Surrogate-model predictions

Formula & Symmetry & System & Functional & Result \\
\hline
wurtzite GaN & - & O at an interstitial site neighboring a S dopant on a N site & estimated HSE06 hybrid DFT & binding energy of the complex (neutral pair from neutral constituents, > 0 is attractive) 0.73 eV \\
diamond-cubic Ge & - & F at an interstitial site neighboring O on a lattice site & ML-predicted HSE06 hybrid DFT & binding energy of the complex (neutral pair from neutral constituents, > 0 is attractive) 1.65 eV \\
4H-SiC & P63mc & Be on Si's site next to interstitial Cr & surrogate HSE06 hybrid DFT & binding energy of the complex (E$_{F}$ at the VBM, > 0 is attractive) 2.37 eV \\
cubic Y$_{2}$O$_{3}$ & - & K dopant on an Y site neighboring a F dopant on an O site & ML-HSE06 hybrid DFT & binding energy of the complex (E$_{F}$ at the CBM, > 0 is attractive) -0.05 eV \\
α-quartz SiO$_{2}$ & P3$_{2}$21, trigonal & F dopant on an O site neighboring an As dopant on an O site & estimated HSE06 hybrid DFT & binding energy of the complex (E$_{F}$ at the VBM, > 0 is attractive) -0.99 eV \\
2H-WS$_{2}$ & - & Mo dopant on a W site neighboring a Mn dopant on a W site & estimated HSE06 hybrid DFT & binding energy of the complex (E$_{F}$ at the CBM, > 0 is attractive) -0.12 eV \\
rhombohedral LaAlO$_{3}$ & - & Ti dopant on a La site neighboring a N dopant on an O site & ML-estimated HSE06 hybrid DFT & binding energy of the complex (N$_\text{O}^{4+}$ + Ti$_\text{La}^{2+}$ -> (N$_\text{O}$-Ti$_\text{La}$)$^{6+}$, > 0 is attractive) 0.53 eV \\
2H-AlN & - & N self-interstitial neighboring a Mg dopant on an Al site & ML-predicted HSE06 hybrid DFT & binding energy of the complex (E$_{F}$ at midgap, > 0 is attractive) 0.36 eV \\
alpha-Al$_{2}$O$_{3}$ & - & Hf dopant on an Al site neighboring a Be dopant on an Al site & ML-HSE06 hybrid DFT & binding energy of the complex (Be$_\text{Al}^{-}$ + Hf$_\text{Al}^{0}$ -> (Be$_\text{Al}$-Hf$_\text{Al}$)$^{-}$, > 0 is attractive) 0.4 eV \\
bixbyite Sc$_{2}$O$_{3}$ & - & Sc-site vacancy neighboring a Mn dopant on a Sc site & ML-HSE06 hybrid DFT & binding energy of the complex (Mn$_\text{Sc}^{+}$ + V$_\text{Sc}^{0}$ -> (Mn$_\text{Sc}$-V$_\text{Sc}$)$^{+}$, > 0 is attractive) 0.69 eV \\
C & Fd-3m & Al on C's site next to interstitial Na & ML-HSE06 hybrid DFT & binding energy of the complex (E$_{F}$ at midgap, > 0 is attractive) 1.3 eV \\
cubic ZnSe & - & K at an interstitial site neighboring an Y dopant on a Zn site & ML-HSE06 hybrid DFT & binding energy of the complex (E$_{F}$ at midgap, > 0 is attractive) -0.3 eV \\
HfZrO$_{4}$ & Pc, monoclinic & Na dopant on a Hf site neighboring an Al dopant on a Hf site, ordered alloy phase & ML-HSE06 hybrid DFT & binding energy of the complex (Al$_\text{Hf}^{0}$ + Na$_\text{Hf}^{-}$ -> (Al$_\text{Hf}$-Na$_\text{Hf}$)$^{-}$, > 0 is attractive) 1.3 eV \\
diamond cubic Si & - & Mn at an interstitial site neighboring Pd on a lattice site & ML-estimated HSE06 hybrid DFT & binding energy of the complex (Pd$_\text{Si}^{0}$ + Mn$_\text{i}^{2+}$ -> (Pd$_\text{Si}$-Mn$_\text{i}$)$^{2+}$, > 0 is attractive) 0.93 eV \\
monoclinic ZrO2 & P21/c & As on Zr's site next to Nb on Zr's site & ML-HSE06 hybrid DFT & binding energy of the complex (As$_\text{Zr}^{-}$ + Nb$_\text{Zr}^{+}$ -> (As$_\text{Zr}$-Nb$_\text{Zr}$)$^{0}$, > 0 is attractive) 0.35 eV \\
ZB InP & - & W dopant on an In site neighboring a F dopant on a P site & estimated HSE06 hybrid DFT & binding energy of the complex (F$_\text{P}^{0}$ + W$_\text{In}^{+}$ -> (F$_\text{P}$-W$_\text{In}$)$^{+}$, > 0 is attractive) 1.06 eV \\